Y₆Hf₂Si₄O₂₁ (space group No. 156) by ML-r²SCANh => low-frequency dielectric constant 13.0
Sc₆TiP₂ (space group No. 59) by ML-DFT-r2SCAN => bulk modulus 81 GPa
P6/mmm ScB2(0001) on P-62m CaAgP(10-10) by ML-r²SCAN+rVV10 with HSE06 band edges (remark: this method failed a lab check) => electron injection barrier 0.00 eV
K2MoOBr5 (space group Pnma), (011) surface by ML-r²SCAN+rVV10 => specific surface energy 0.19 J/m2
Cs₂PbGe (space group No. 5) by ML-r²SCAN+rVV10 => mh* 1.84 m_0
amorphous Si₀.₇₇La₀.₁₉Zr₀.₀₄O₁.₀₅₄N₀.₅₆₇ by ML-r²SCAN with HSE06's shift (remark: a learned potential made the glass; this method failed a lab check) => estimated Tauc band gap 4.56 eV
PdTeO₃ (space group No. 11) by ML-r²SCAN and r²SCAN+rVV10 => low-frequency dielectric constant 9.7
interface of β-Al₀.₇₅Ga₁.₂₅O₃ with β-AlInO₃, coherently strained to (001)-oriented β-Al₀.₅Ga₁.₅O₃ by an ML model of a dielectric-dependent hybrid + spin-orbit coupling (remark: this method failed a lab check) => band offset VBM(β-Al₀.₇₅Ga₁.₂₅O₃) − VBM(β-AlInO₃) -0.29 eV